formula  symmetry  method  vibrational Helmholtz free energy at 600 K [meV/atom]
PtSnSe  Pca21  ML-r2SCAN  -168
Zn2HfO4  C2/m  ML-r2SCAN  -64
AlSeCN  Pnma  ML-r2SCAN+rVV10  -43
Ba2MoO7Se  P21  ML-r2SCAN  -91
Sr5SiTe3Se3  P-4m2  ML-r2SCAN+rVV10  -212
barium niobium chromium oxide (Ba4Nb2CrO12)  P-1  ML-r2SCAN  -85
sodium strontium calcium fluoride (NaSrCaF5)  P1  ML-r2SCAN  -107
barium magnesium cadmium sulfide (BaMg8Cd3S12)  P1  ML-r2SCAN  -127
InHF2  P-1  ML-r2SCAN  -59
Sr2CeSbO6  R3  ML-r2SCAN+U  -87
Ba3Li2VPO10  Immm  ML-r2SCAN  -55
S3H4N4  P-1  ML-r2SCAN+rVV10  81
Ni4Ga2TaPO12  P2/c  ML-r2SCAN+U  -23
Sc4TaN4  I4/m  ML-r2SCAN  -37
intermetallic NbCoIrGa  I-4m2  ML-r2SCAN  -146
CdSb2F12  C2  ML-r2SCAN+rVV10  -91